Surrogate-model predictions

Task: estimate the estimated HSE06 result for Ta on Hf's site next to Ti on Hf's site in monoclinic HfO2 in P21/c.
Answer: binding energy (positive means attraction) for EF at the CBM -0.31 eV